Learned estimates of DFT results.

Calculations on monoclinic Sr4AsPBrCl (space group C2/m) with ML-r²SCAN+rVV10 yield a CBM effective mass of 0.46 m₀.